Within ML-r²SCAN+rVV10, SrTh₁₃CoS₁₃ (space group R3) is found to have a shear modulus of 44.8 GPa.